Values estimated by a neural network for known or invented materials (not calculations):

We ran ML-r2SCAN meta-GGA on TiCuZnSn [#38] and found that its energy of the lowest-lying plasmon is 14.7 eV.
When Zr3Ti30Co2Ni16F3 [Cm] is calculated with ML-r2SCAN meta-GGA, the energy of the lowest-lying plasmon is 15.2 eV.
We ran ML-r2SCAN meta-GGA on Mo5Al22 [#43] and found that its energy of the lowest-lying plasmon is 18.1 eV.
When Ca2AgGe3 [P-62m] is calculated with ML-r2SCAN meta-GGA, the energy of the lowest-lying plasmon is 13.3 eV.
When WNi9Si2 [#123] is calculated with ML-r2SCAN meta-GGA, the energy of the lowest-lying plasmon is 19.5 eV.
We ran ML-r2SCAN meta-GGA on Zr2Pt4ZnSi3 [P-4m2] and found that its energy of the lowest-lying plasmon is 18.8 eV.
When Ca3Au4Sb4 [#71] is calculated with ML-r2SCAN+rVV10, the energy of the lowest-lying plasmon is 12.4 eV.
We ran ML-r2SCAN+rVV10 on Sc5HfSb6 [C2/m] and found that its energy of the lowest-lying plasmon is 16.3 eV.
We ran ML-r2SCAN meta-GGA on Ca5Ga3 [#65] and found that its energy of the lowest-lying plasmon is 11.3 eV.
We ran ML-r2SCAN meta-GGA on Sc2Ag3Al2 [#12] and found that its energy of the lowest-lying plasmon is 12.3 eV.
When SrLa3Ni8 [#160] is calculated with ML-r2SCAN meta-GGA, the energy of the lowest-lying plasmon is 11.4 eV.
We ran ML-r2SCAN meta-GGA on Zr2Ti2C3 [#12] and found that its energy of the lowest-lying plasmon is 18.3 eV.
We ran ML-r2SCAN meta-GGA on W5Zn2CuB2 [#127] and found that its energy of the lowest-lying plasmon is 21.9 eV.
When Mg2Ni5GeSi2 [#127] is calculated with ML-r2SCAN meta-GGA, the energy of the lowest-lying plasmon is 18.3 eV.
When LaNb4Al [#187] is calculated with ML-r2SCAN meta-GGA, the energy of the lowest-lying plasmon is 15.8 eV.
When YMg4Ag2 [#65] is calculated with ML-r2SCAN meta-GGA, the energy of the lowest-lying plasmon is 10.2 eV.